ML-r2SCAN meta-GGA predicts that Ni4TiSnO8 (F-43m) has a shear modulus G of 69 GPa.
an ML model of a learned potential gives glassy Si-Sr-Mg-O (cation ratio Si:Sr:Mg = 39:36:25) a dens. of 3.4 g/cm^3.
ML-r2SCAN meta-GGA gives the (010) surface plane of AlCaSrSbO6 (Pc) a VBM depth below vacuum of 6.3 eV.
ML-HSE06, on the structure from r²SCAN gives La5As2O10Br (C2/m) an ε∞ (HSE06) of 4.0.
an ML model of the study of a defect (r²SCAN, against HSE06's band edges) gives an In-on-Ge substitution (In_Ge) in Sr7GeN6 (Pbcn) (remark: further charges may be stable) a defect formation energy (DFE) with EF at the center of the band gap, under defect-favoring growth conditions of 1.2 eV.
ML-r²SCAN+rVV10 predicts that Ru(0001) in contact with orthorhombic perovskite-type LaInO3(100) (remark: this method failed a lab check) has a work of interfacial separation per unit area of 2.0 J m⁻².
ML-r²SCAN+rVV10 predicts that Al21Tl7Ga4P32 (F-43m) (at 300 K) has a lattice thermal conductivity without isotope scattering of 12 W/m-K.
ML-r²SCAN+rVV10 with HSE06 band edges predicts that the SnS2(0001)/Zn3P2(100) interface, fit 2 has a VBO (SnS2 − Zn3P2) of -1.7 eV.